# Learned estimates of DFT results for possibly hypothetical materials

CaY$_2$GeF$_{11}$ (C2/c) was studied in ML-r²SCAN+U and HSE06, where its static ε$_r$ equals 9.4.
Cr$_4$NiPt (Pmmm) was studied in ML-DFT-HSE06, where its predicted band-gap energy equals 0.00 eV.
the Bi(01-15) [R-3m]/HoTl(100) [Pm-3m] interface was studied in ML-r²SCAN+rVV10 (remark: this method failed a lab check), where its work of separation equals 2.13 J m⁻².
Within ML-DFT-r2SCAN, a dilute Al impurity in body-centered tetragonal indium metal is found to have a dissolution energy from the elemental solute of 0.55 eV.
Within ML-DFT-r2SCAN, KNaMg$_2$Si$_4$O$_{10}$F$_2$ (C2/m) is found to have a high-frequency dielectric constant of 2.34.
The (100) surface of K2Li2TiS4 (P42/mcm) (from the bulk band edges) was studied in ML-r²SCAN+rVV10, where its valence band maximum below the vacuum level equals 5.23 eV.
Al3NbTe4 (P3m1) was studied in ML-DFT-r2SCAN, where its E$_f$ equals -0.44 eV/atom.
Within ML-r²SCAN, quasi-harmonic to first order, VFeSi$_2$ (P2$_1$) is found to have a mean linear thermal expansion coefficient at 300 K from r2SCAN of 9.3 ppm/K.
Within ML-DFT-r2SCAN, an YB$_2$/GaN(10-10) Schottky contact is found to have an interfacial energy of 1.00 J m⁻².
Within ML-r²SCAN+U, Li$_4$Zn$_3$Ti$_3$Sb$_2$O$_{16}$ (P1) is found to have a bulk elastic modulus of 125 GPa.
the TbTe(100) [Fm-3m]/PtSi(011) [Pnma] interface was studied in ML-r²SCAN+rVV10 (remark: this method failed a lab check), where its work of separation equals 1.65 J m⁻².
Within ML-r²SCAN+rVV10, Fr$_2$LaAcS$_4$ (P2/m) is found to have a m$_h$* of 1.36 mₑ.
CaCoIr (Imma) was studied in ML-DFT-r2SCAN, where its E$_f$ equals -0.26 eV/atom.
melt-quenched amorphous TaGeSbTe (atomic ratio Ta:Ge:Sb:Te = 9:6:34:51) was studied in ML-DFT-r2SCAN (remark: a learned potential made the glass), where its ε(0) equals 36.2.
the WO$_3$(001) [P4/nmm]/Cu$_3$NbS$_4$(110) [P-43m] interface, lattice match 2 was studied in ML-r²SCAN+rVV10 (remark: this method failed a lab check), where its work of separation equals 0.56 J m⁻².
Within ML-r²SCAN+rVV10, Mg$_2$CdS$_3$ (Fdd2) is found to have a predicted band-gap energy of 3.08 eV.